Estimated by a model fitted to DFT

Compound; Symmetry; System; Functional; Result
α-quartz silicon(IV) oxide; -; complex formed by a Sn dopant on a Si site and a K interstitial (Sn_Si–K_i); estimated HSE06; E_bind (Sn_Si× + K_i• → (Sn_Si–K_i)•, > 0 is attractive) 0.22 eV
hafnium(IV) silicate; I4_1/amd; complex formed by a Ti dopant on a Si site and a N interstitial (Ti_Si–N_i); surrogate HSE06; E_bind (Ti_Si× + N_i′ → (Ti_Si–N_i)′, > 0 is attractive) 0.77 eV
diamond cubic elemental silicon; Fd-3m; complex formed by substitutional Fe and substitutional Te (Fe_Si–Te_Si); ML-predicted HSE06; E_bind (Fe_Si× + Te_Si× → (Fe_Si–Te_Si)×, > 0 is attractive) 0.84 eV
4H-carborundum; -; complex formed by a Ca dopant on a C site and a F dopant on a C site (Ca_C–F_C); ML-predicted HSE06; E_bind (neutral pair from neutral constituents, > 0 is attractive) 3.85 eV
ordered Hf0.5Zr0.5O2; Pc; complex formed by a Ge dopant on a Hf site and a Cu interstitial (Ge_Hf–Cu_i), an ordered alloy; estimated HSE06; E_bind (E_F at the CBM, > 0 is attractive) -0.45 eV
hexagonal gallium mononitride; -; complex formed by a F interstitial and an O interstitial (F_i–O_i); surrogate HSE06; E_bind (neutral pair from neutral constituents, > 0 is attractive) 1.31 eV
hexagonal lanthanum sesquioxide; P-3m1; complex formed by a Ge dopant on a La site and a S dopant on an O site (Ge_La–S_O); ML-HSE06; E_bind (Ge_La′′′ + S_O× → (Ge_La–S_O)′′′, > 0 is attractive) 1.19 eV
monoclinic HfO2; P21/c; Nb on Hf's site next to interstitial F; surrogate HSE06; E_bind (Nb_Hf• + F_i× → (Nb_Hf–F_i)•, > 0 is attractive) -0.02 eV
cassiterite (tin(IV) oxide); -; complex formed by a La dopant on a Sn site and a vanadium interstitial; ML-HSE06; E_bind (La_Sn′ + vanadium_i••• → (La_Sn–vanadium_i)••, > 0 is attractive) 1.69 eV
monoclinic zirconium(IV) oxide; -; complex formed by a K dopant on a Zr site and a Li interstitial (K_Zr–Li_i); ML-estimated HSE06; E_bind (K_Zr′ + Li_i• → (K_Zr–Li_i)×, > 0 is attractive) 0.65 eV
corundum (aluminum(III) oxide); -; complex formed by a Mg dopant on an Al site and a Mn interstitial (Mg_Al–Mn_i); surrogate HSE06; E_bind (Mg_Al′ + Mn_i•• → (Mg_Al–Mn_i)•, > 0 is attractive) 1.16 eV
β-gallium sesquioxide; -; complex formed by a Cu interstitial and a F interstitial (Cu_i–F_i); ML-estimated HSE06; E_bind (Cu_i• + F_i′ → (Cu_i–F_i)×, > 0 is attractive) 0.79 eV
rhombohedral LaAlO3; R-3c; Ca on La's site next to interstitial Be; ML-predicted HSE06; E_bind (Ca_La′ + Be_i•• → (Ca_La–Be_i)•, > 0 is attractive) 0.75 eV
zinc blende indium monophosphide; F-43m; complex formed by an As dopant on an In site and a Si dopant on an In site (As_In–Si_In); estimated HSE06; E_bind (As_In•• + Si_In• → (As_In–Si_In)•••, > 0 is attractive) -0.5 eV
cubic diindium trioxide; -; complex formed by a La dopant on an In site and a Ti dopant on an In site (La_In–Ti_In); ML-predicted HSE06; E_bind (E_F at midgap, > 0 is attractive) 0.18 eV
α-tin(II) oxide; P4/nmm; complex formed by a Lu dopant on a Sn site and a Cl interstitial (Lu_Sn–Cl_i); estimated HSE06; E_bind (Lu_Sn′ + Cl_i• → (Lu_Sn–Cl_i)×, > 0 is attractive) 0.71 eV
beta-Si3N4; P63/m; Re on Si's site next to Y on Si's site; estimated HSE06; E_bind (Re_Si× + Y_Si′ → (Re_Si–Y_Si)′, > 0 is attractive) 0.26 eV
diamond (carbon); -; complex formed by substitutional N and a Cu interstitial (N_C–Cu_i); ML-HSE06; E_bind (N_C× + Cu_i• → (N_C–Cu_i)•, > 0 is attractive) 1.45 eV
zinc blende boron monoarsenide; -; complex formed by a Ca dopant on a B site and a B monovacancy (Ca_B–V_B); ML-HSE06; E_bind (neutral pair from neutral constituents, > 0 is attractive) 1.76 eV
3C-gallium monophosphide; -; complex formed by a Sr dopant on a Ga site and a Te dopant on a P site (Sr_Ga–Te_P); ML-predicted HSE06; E_bind (E_F at the CBM, > 0 is attractive) 0.43 eV
h-boron nitride; P6_3/mmc; complex formed by a Ga dopant on a B site and a S dopant on a N site (Ga_B–S_N); estimated HSE06; E_bind (Ga_B× + S_N× → (Ga_B–S_N)×, > 0 is attractive) 1.63 eV
anatase TiO2; I41/amd; Zr on Ti's site next to interstitial H; ML-estimated HSE06; E_bind (Zr_Ti× + H_i• → (Zr_Ti–H_i)•, > 0 is attractive) -0.09 eV
wurtzite aluminium nitride; -; complex formed by a Mg dopant on an Al site and a Ta dopant on an Al site (Mg_Al–Ta_Al); estimated HSE06; E_bind (Mg_Al′ + Ta_Al× → (Mg_Al–Ta_Al)′, > 0 is attractive) 0.12 eV
zircon (ZrSiO4); -; complex formed by a Sc dopant on a Si site and a Zr monovacancy (Sc_Si–V_Zr); ML-predicted HSE06; E_bind (Sc_Si′ + V_Zr′′ → (Sc_Si–V_Zr)′′′, > 0 is attractive) 0.33 eV
α-quartz GeO2; P3121; C on O's site next to Y on Ge's site; surrogate HSE06; E_bind (E_F at the CBM, > 0 is attractive) -1.36 eV
Si2N2O; Cmc21; Mg on Si's site next to a vacancy of N; estimated HSE06; E_bind (E_F at the CBM, > 0 is attractive) -1.24 eV